Neither calculated nor measured, every value below is a machine-learned model's estimate of what the named method would find. Some random noise has been added.

If you need the pairing energy for neutral pair from neutral constituents (positive if bound) for a vacancy of O next to Au on N's site in Si2N2O (Cmc21), estimated hybrid DFT (HSE06) gives 2.55 eV.
Here the attachment energy (one extra neutral interstitial joining a neutral cluster, positive if bound) for the palladium interstitial attached to a cluster of three In substituted next to a vacancy in diamond-cubic Ge (Fd-3m) is given by estimated hybrid DFT (HSE06) as 1.7 eV.
Estimated DFT (r2SCAN) predicts the segregation energy (negative when the best interface site is more stable than a site inside the semiconductor) for an extra carbon atom between lattice sites at the plane of contact between Cr3Ga and Si(111) (remark: an idealized interface) to be -2.1 eV.
If estimated hybrid DFT (HSE06) is used for the nearest-neighbour pair of phosphorus substituting for W and the boron-on-W substitution in monolayer WSe2, the resulting pair stabilization energy (energy saved by combining two neutral defects into a neutral complex) is about 1.6 eV.
